{"compound": "C12H2F8N2", "space_group": "P21/c", "method": "ML-r2SCAN+rVV10", "formation energy per atom [eV per atom]": -0.59}
{"compound": "ZrRu2 on top of AlSb (110)", "method": "ML-DFT (r2SCAN)", "energy per unit interface area [J/m2]": 0.42}
{"compound": "amorphous Ge38Te25Ga23Sb9Se5", "method": "ML-r2SCAN+D3", "remark": "a learned potential made the glass", "ΔE_form [eV per atom]": -0.12}
{"compound": "crystalline Nb3Os–Al2O3 interface", "method": "ML-DFT (r2SCAN)", "remark": "a learned potential made the glass", "unrelaxed work of adhesion [J/m2]": 3.07}
{"compound": "In0.5625Ga0.4375P/In0.0625Ga0.9375As on GaAs(001)", "method": "ML-HSE06 + SOC", "remark": "this method failed a lab check", "barrier height for electrons going from the first layer to the second layer [eV]": -0.20}
{"compound": "orthorhombic Sr2PdO3 (001)/tetragonal CuAlS2 (110) interface", "method": "ML-r2SCAN+rVV10 with HSE06 band edges", "barrier height for holes going from the film to the substrate [eV]": 0.09}
{"compound": "Li2TiSnO4", "space_group": "Pc", "method": "ML-DFT (r2SCAN)", "remark": "without LO-TO splitting", "maximum zone-center phonon frequency (no LO-TO splitting) [1/cm]": 781}
{"compound": "frolovite (calcium metaborate tetrahydrate)", "method": "ML-r2SCAN+rVV10", "formation energy per atom [eV per atom]": -1.79}
{"compound": "Sr2MoWO8", "space_group": "P2/c", "method": "ML-hybrid DFT (HSE06)", "formation energy per atom [eV per atom]": -2.57}
{"compound": "La8TaSb3Se4", "space_group": "R-3m", "method": "ML-r2SCAN+rVV10", "formation energy per atom [eV per atom]": -1.67}
{"compound": "antifluorite dimagnesium carbide", "system": "substitutional vanadium on the magnesium site", "method": "ML-r2SCAN with HSE06 band edges", "remark": "further charges may be stable", "transition level ε(+/0) measured from the VBM [eV]": 1.21}
{"compound": "BaNi3O4", "space_group": "R-3m", "method": "ML-DD-r2SCANH with spin-orbit coupling", "estimated electronic band gap [eV]": 2.90}
{"compound": "PbCrSbF6", "space_group": "C2/c", "method": "ML-r2SCAN+U", "effective mass of a hole (m*_h) [m_e]": 9.6}
{"compound": "amorphous Si72Al28 oxynitride with 24% N", "method": "ML-DFT (r2SCAN)", "remark": "a learned potential made the glass", "estimated energy gap including band tails [eV]": 3.89}
{"compound": "Tl2ZnCl4", "space_group": "P21/m", "method": "ML-r2SCAN+rVV10", "effective mass of a hole (m*_h) [m_e]": 1.37}
{"compound": "amorphous Zn81Mg19 oxide", "method": "ML-DFT (r2SCAN)", "remark": "a learned potential made the glass", "dielectric constant κ (static)": 11.4}